Sr₃Si₄P₆ [R3̄m, no. 166], at T = 300 K by ML-r2SCAN → heat-carrier mean free path (median) 26.5 nm
Sr₂CuO₂F₂ [I4/mmm, no. 139], at T = 300 K by ML-r2SCAN → heat-carrier mean free path (median) 15.7 nm
SrMnF₄ [C2/m, no. 12], at T = 300 K by ML-r2SCAN → heat-carrier mean free path (median) 10.6 nm
Al₃CdTe₃AuS₃ [P4mm, no. 99], at T = 300 K by ML-r2SCAN → heat-carrier mean free path (median) 5.7 nm